Approximate values: calculated results with some random noise added.

Note on a complex of substitutional B and substitutional Si in C (Fd-3m, no. 227): lowest energy found relative to the nearest pair (charge -1, 3.56 Å apart) with approximate r2SCAN is about -1.29 eV.
Evaluating the lowest energy found relative to the nearest pair (charge 0, 4.5 Å apart) for Al on Zr's site next to F on O's site in HfZrO4 (Pc, an ordered alloy) with approximate r2SCAN gives about 0.23 eV.
The approximate r2SCAN data give the lowest energy found relative to the nearest pair (charge 0, 3.97 Å apart) for a complex of Si at the As position and Si at the B position in cubic BAs as about 0.5 eV.
We report the approximate r2SCAN lowest energy found relative to the nearest pair (charge +1, 4.37 Å apart) for Ga on Al's site next to Hf on Al's site in wurtzite AlN (P63mc) as -0.06 eV.
Approximate r2SCAN | a complex of F at the O position and Ge at the Zr position in monoclinic ZrO$_2$ (P2$_1$/c, no. 14) | lowest energy found relative to the nearest pair (charge +1, 4.57 Å apart) | about 0.36 eV
[approximate r2SCAN] The lowest energy found relative to the nearest pair (charge +1, 3.74 Å apart) for a complex of Cd at the Ga position and F at the N position in wurtzite GaN (P6$_3$mc, no. 186) is 0.8 eV.
Approximate r2SCAN puts the lowest energy found relative to the nearest pair (charge 0, 4.57 Å apart) for a complex of F at the O position and La at the Zr position in monoclinic ZrO$_2$ at 0.23 eV.
Method: approximate r2SCAN; property: lowest energy found relative to the nearest pair (charge -2, 4.48 Å apart); structure: a complex of C at the O position and Ti at the Hf position in HfZrO$_4$ (Pc, no. 7, an ordered alloy); value: 0.6 eV.
Here the lowest energy found relative to the nearest pair (charge -1, 4.55 Å apart) for a complex of Ga at the In position and N at the O position in bixbyite In$_2$O$_3$ (Ia-3, no. 206) is given by approximate r2SCAN as -0.12 eV.
